Neural-network predictions for possibly hypothetical materials.

BiOSe [#139]; ML-r²SCAN and r²SCAN+rVV10; static dielectric constant ε_0: 76
LiTbS2 [R-3m]; ML-r2SCAN meta-GGA; static dielectric constant ε_0: 19.7